Output of a DFT surrogate for known or invented materials (not calculations)

rhombohedral Zr3Ge2N2 [R-3m] was studied in ML-r²SCAN, where its resistivity at 300 K equals 41.4 μΩ cm. A neutral vacant oxygen site in cubic sodium barium americium oxide NaBa2AmO6 [Fm-3m] (in the oxygen-rich limit) was studied in ML-r²SCAN, where its defect formation energy equals 2.08 eV.